Estimated by a model fitted to DFT

estimated r2SCAN+rVV10 predicts that cubic Ag(111) covered by cubic ScB12(110) has a work of separation of 2.33 J/m2.